# Neural-network predictions for possibly hypothetical materials

Cu2LaSiTl in I4mm, no. 107 by ML-r²SCAN -> plasma energy 4.98 eV
Nb5OSi3 in P63/mcm, no. 193 by ML-r²SCAN -> plasma energy 3.24 eV
Ti8LaSe2 in P-1 by ML-r²SCAN -> plasma energy 1.38 eV
Al2In3Ni in Cmcm, no. 63 by ML-r²SCAN -> plasma energy 5.43 eV
As2C2TaV3 in P3m1, no. 156 by ML-r²SCAN -> plasma energy 3.96 eV
Fe2PdZr in Pnma, no. 62 by ML-r²SCAN -> plasma energy 2.64 eV
Ge2Hf3NiZn3 in Cm, no. 8 by ML-r²SCAN -> plasma energy 2.58 eV
CrCu2NbNi2Pt11 in R-3m, no. 166 by ML-r²SCAN -> plasma energy 3.75 eV